These calculated values have been blurred a little, so none is exact

m-hafnium(IV) oxide, calcium-for-hafnium substitution paired with a niobium-for-hafnium substitution by approximate HSE (remark: the host may rearrange around Ca_Hf–Nb_Hf(+1); the host may rearrange around Ca_Hf(0)) => binding energy (positive if they attract) (Fermi level at the host's own trapped hole's level) 0.08 eV
cubic scandium sesquioxide, oxygen divacancy by approximate HSE => binding energy (positive if they attract) (v_O(0) + v_O(+1) → v_O–v_O(+1)) 0.36 eV
ordered Hf0.5Zr0.5O2 (Pc), aluminum-for-hafnium substitution paired with a nitrogen-for-oxygen substitution, modeled as an ordered alloy by approximate HSE => binding energy (positive if they attract) (Al_Hf(-1) + N_O(-1) → Al_Hf–N_O(-2)) -0.3 eV
4H-carborundum (P63mc), magnesium-for-silicon substitution paired with interstitial carbon by approximate HSE (remark: Mg_Si–C_i(+2) can rearrange into a lower defect; Mg_Si–C_i can rearrange into a lower defect) => binding energy (positive if they attract) (Fermi level at the valence band's top) 2.09 eV
gallium mononitride, scandium-for-gallium substitution paired with interstitial gallium by approximate HSE (remark: the host may rearrange around Sc_Ga–Ga_i(-1)) => binding energy (positive if they attract) (Sc_Ga(0) + Ga_i(+1) + 2 e⁻ → Sc_Ga–Ga_i(-1)) 1.06 eV
elemental silicon, substitutional platinum paired with lithium at an interstitial site by approximate HSE (remark: at or just beyond a band edge in HSE06) => transition level below conduction band (+2/+1) 1.01 eV
bixbyite diindium trioxide (Ia-3), gallium-for-indium substitution paired with a zirconium-for-indium substitution by approximate HSE => binding energy (positive if they attract) (Ga_In(0) + Zr_In(+1) → Ga_In–Zr_In(+1)) -0.17 eV
red copper oxide (Pn-3m), chlorine-for-oxygen substitution paired with a nitrogen-for-oxygen substitution by approximate HSE (remark: Cl_O–N_O(-1) has rearranged away from the named sites; Cl_O–N_O can rearrange into a lower defect; the host may rearrange around Cl_O(-1)) => binding energy (positive if they attract) (Fermi level at the conduction band's bottom) -0.06 eV
rhombohedral lanthanum aluminium oxide, nitrogen-for-oxygen substitution paired with the aluminum vacancy by approximate HSE => transition level above valence band (-3/-4) 3.4 eV
sapphire (aluminum(III) oxide), germanium-for-aluminum substitution paired with a lanthanum-for-aluminum substitution by approximate HSE => binding energy (positive if they attract) (Ge_Al(-1) + La_Al(0) → Ge_Al–La_Al(-1)) 0.09 eV
alpha-quartz silicon(IV) oxide (P3221), magnesium-for-silicon substitution paired with a tin-for-silicon substitution by approximate HSE => binding energy (positive if they attract) (Mg_Si(-2) + Sn_Si(0) → Mg_Si–Sn_Si(-2)) -0.12 eV
gallium monoarsenide, arsenic-on-gallium antisite defect paired with a silicon-for-gallium substitution by approximate HSE => binding energy (positive if they attract) (As_Ga(0) + Si_Ga(+1) → As_Ga–Si_Ga(+1)) 0.05 eV